ZnO(10-10) contacted by VB; ML-r2SCAN with HSE06 band edges (remark: this method failed a lab check); φ_Bn: -0.1 eV
TaFeB2 in Pnma, (001) surface; ML-DFT (r2SCAN); electron work function: 4.6 eV
barium titanium sulfide Ba2TiS4 in P2_1/m, No. 11, La(Ba); ML-r2SCAN+rVV10 with HSE06 band edges (remark: further charges may be stable); donor level (+1/0) above E_v: 2.6 eV
ErCu4Be in P-6m2; ML-DFT (r2SCAN) (remark: 4f levels left out); estimated band-gap energy: 0.0 eV
Ca3Mo2O7 in Cmc21, at 300 K; ML-r2SCAN+U; lattice thermal conductivity κ_pure of isotopically pure material: 5 W/m·K
amorphous Al0.6Si0.4O1.03N0.44 on InGaP2; ML-r2SCAN with hybrid band edges (remark: a learned potential made the glass; this method failed a lab check); barrier height for electrons going from the semiconductor to the insulator: 2.6 eV
scandium silicon tantalum oxide glass (Sc0.49Si0.31Ta0.2O1.855); ML-DFT (r2SCAN) (remark: a learned potential made the glass); estimated gap with tail states: 4.0 eV
titanium aluminum cobalt silicide Ti9Al8Co3Si2 in P3, No. 143, (0001) face; an ML model of the study of adsorption in HSE06+D4 (starting from r2SCAN's structures); E_ads(H) from HSE06+D4: -1.0 eV
intermetallic CaPt2ZnAl in I-4m2, No. 119; ML-DFT (r2SCAN); plasma frequency: 5.8 eV
copper magnesium sulfide Cu2Mg3S4 in P4_2/nmc, No. 137, (203) face, from the bulk band edges; ML-DFT (r2SCAN); valence band maximum below the vacuum level: 4.8 eV
barium tantalum oxide BaTa6O16 in Amm2, No. 38; ML-DFT (r2SCAN); r2SCAN electronic dielectric constant: 5.1
indium aluminum phosphide InAl3P4 in P-43m, No. 215, Va(In); ML-hybrid DFT (HSE06) (remark: further charges may be stable); donor level (+1/0) above E_v: 0.8 eV